Surrogate-model predictions

compound  case  theory  complex binding energy, Se_O(0) + W_Zr(-1) → Se_O–W_Zr(-1) [eV]
m-ZrO2  W at a site normally held by Zr directly beside Se on the O sublattice  estimated HSE06  0.71